Cs2Ba(H2P2O7)2·2H2O (P-1) was studied in ML-r2SCAN, where its electronic permittivity equals 2.34.

Within ML-r²SCAN+rVV10, the Y(0001)–SrF₂(111) (fluorite structure) interface (remark: this method failed a lab check) is found to have a work of separation of 0.71 J/m².